Estimated by a model fitted to DFT

With ML-estimated r2SCAN+rVV10, we obtain for a film of Pt2Si (100) on Tb2O2Te (103) (remark: this method failed a lab check: work of separation) a work per unit area to separate the interface into two free surfaces of 1.4 J m⁻².
Calculations on a film of RbSmO2 (10-11) on In2Si2O7 (010) with ML-estimated r2SCAN+rVV10 yield a work per unit area to separate the interface into two free surfaces of 1.4 J m⁻².
With ML-estimated r2SCAN+rVV10, we obtain for a film of MoB (001) on 1T'-MoTe2 (001) a work per unit area to separate the interface into two free surfaces of 1.2 J m⁻².
With ML-estimated r2SCAN+rVV10, we obtain for a film of LiPb (11-20) on Mo (111) a work per unit area to separate the interface into two free surfaces of 2.2 J m⁻².
Calculations on a film of PtCoO2 (0001) on Tm2O2S (0001) with ML-estimated r2SCAN+rVV10 (remark: this method failed a lab check: work of separation) yield a work per unit area to separate the interface into two free surfaces of 2.7 J m⁻².
With ML-estimated r2SCAN+rVV10, we obtain for a film of YH2 (110) on LaCd (100) a work per unit area to separate the interface into two free surfaces of 1.5 J m⁻².
Calculations on Pm-3n Cr3Si(110) on Cmcm BaPdS2(110) with ML-estimated r2SCAN+rVV10 (remark: this method failed a lab check: work of separation) yield a work per unit area to separate the interface into two free surfaces of 2.4 J m⁻².
With ML-estimated r2SCAN+rVV10, we obtain for a film of PtSi (100) on CdP2 (110) (remark: this method failed a lab check: work of separation) a work per unit area to separate the interface into two free surfaces of 1.7 J m⁻².
Calculations on a film of Ru (10-10) on HoTl (110) with ML-estimated r2SCAN+rVV10 yield a work per unit area to separate the interface into two free surfaces of 3.7 J m⁻².
Calculations on a film of Ni3Si (111) on LuPd (100) with ML-estimated r2SCAN+rVV10 yield a work per unit area to separate the interface into two free surfaces of 3.8 J m⁻².
With ML-estimated r2SCAN+rVV10, we obtain for a film of HfN (100) on Ti3AlN (100) a work per unit area to separate the interface into two free surfaces of 2.3 J m⁻².
With ML-estimated r2SCAN+rVV10, we obtain for a film of Pt2Si (101) on Ti5Si4 (100) a work per unit area to separate the interface into two free surfaces of 3.7 J m⁻².
Calculations on Cmmm Nb5B6(010) on P63/mmc Os(0001) with ML-estimated r2SCAN+rVV10 yield a work per unit area to separate the interface into two free surfaces of 5.3 J m⁻².
Calculations on Fm-3m GdSb(100) on P63/mmc GaSe(0001) with ML-estimated r2SCAN+rVV10 (remark: this method failed a lab check: work of separation) yield a work per unit area to separate the interface into two free surfaces of 0.7 J m⁻².
Calculations on a film of YB6 (110) on TaS2 (0001) with ML-estimated r2SCAN+rVV10 yield a work per unit area to separate the interface into two free surfaces of 1.6 J m⁻².
With ML-estimated r2SCAN+rVV10, we obtain for a film of Zr (0001) on BaAg2 (011) a work per unit area to separate the interface into two free surfaces of 1.8 J m⁻².
With ML-estimated r2SCAN+rVV10, we obtain for a film of Nb2B3 (010) on PtS (110) (remark: this method failed a lab check: work of separation) a work per unit area to separate the interface into two free surfaces of 3.8 J m⁻².
Calculations on P-3m1 TiTe2(0001) on P-3m1 Er2O2Se(0001) with ML-estimated r2SCAN+rVV10 (remark: this method failed a lab check: work of separation) yield a work per unit area to separate the interface into two free surfaces of 0.5 J m⁻².
Calculations on a film of Sr (10-11) on Sr2NBr (10-14) with ML-estimated r2SCAN+rVV10 (remark: this method failed a lab check: work of separation) yield a work per unit area to separate the interface into two free surfaces of 0.6 J m⁻².
Calculations on a film of Mo2C (010) on Nb6C5 (11-1) with ML-estimated r2SCAN+rVV10 yield a work per unit area to separate the interface into two free surfaces of 4.7 J m⁻².
Calculations on a film of Ta2N (10-10) on YAlO3 (100) with ML-estimated r2SCAN+rVV10 (remark: this method failed a lab check: work of separation) yield a work per unit area to separate the interface into two free surfaces of 2.2 J m⁻².
With ML-estimated r2SCAN+rVV10, we obtain for a film of Y2C (10-14) on Ru5Si3 (100) a work per unit area to separate the interface into two free surfaces of 3.6 J m⁻².
With ML-estimated r2SCAN+rVV10, we obtain for a film of Ag (111) on Ni3B (001) a work per unit area to separate the interface into two free surfaces of 2.8 J m⁻².
Calculations on a film of FeSn (20-21) on MoP (10-11) with ML-estimated r2SCAN+rVV10 yield a work per unit area to separate the interface into two free surfaces of 2.7 J m⁻².